## monoclinic Zn<sub>2</sub>In<sub>4</sub>Ge<sub>3</sub>P<sub>2</sub>O<sub>19</sub> (No. 8)
ML-r2SCAN, of the electrons alone, at long wavelengths results
refraction index: 1.88

## AgMgF6 (P-1)
ML-DFT-HSE06 results
refraction index: 1.80

## monoclinic Sc<sub>2</sub>W<sub>3</sub>Se<sub>3</sub>O<sub>9</sub> (No. 13)
ML-r2SCAN+U and HSE06 results
refraction index: 2.39

## orthorhombic C<sub>13</sub>H<sub>8</sub>Br<sub>2</sub>O (No. 37)
ML-DFT-HSE06 results
refraction index: 1.75

## orthorhombic Pr<sub>7</sub>AlN<sub>8</sub>O<sub>32</sub> (No. 39)
ML-r2SCAN, of the electrons alone, at long wavelengths results
refraction index: 1.72

## hexagonal Tb<sub>4</sub>FeOS<sub>6</sub> (No. 186)
ML-DFT-HSE06 results
refraction index: 2.50

## BiZnNbO6 (P-421m)
ML-r2SCAN, of the electrons alone, at long wavelengths results
refraction index: 2.46

## monoclinic Tl(SeO<sub>3</sub>)F (No. 14)
ML-DFT-HSE06 results
refraction index: 1.75

## InAuBr2 (R-3m)
ML-HSEsol, of the electrons alone, at long wavelengths results
refraction index: 2.09

## orthorhombic RbHgBr<sub>3</sub> (No. 33)
ML-r2SCAN, of the electrons alone, at long wavelengths results
refraction index: 1.89

## monoclinic Cd<sub>3</sub>V<sub>2</sub>O<sub>8</sub> (cadmium orthovanadate) (No. 4)
ML-DFT-HSE06 results
refraction index: 1.97

## cubic magnesium fluorozirconate
ML-DFT-HSE06 results
refraction index: 1.372

## SrLuAlZrO6 (P21)
ML-HSE06, on the structure from r2SCAN+U, of the electrons alone, at long wavelengths results
refraction index: 1.97

## trigonal SrZn<sub>2</sub>V<sub>2</sub>O<sub>8</sub> (No. 147)
ML-DFT-r2SCAN results
refraction index: 1.80

## triclinic Na<sub>3</sub>LiTeS<sub>5</sub> (No. 2)
ML-DFT-HSE06 results
refraction index: 2.31

## monoclinic PbKO<sub>3</sub> (No. 14)
ML-DFT-HSE06 results
refraction index: 1.99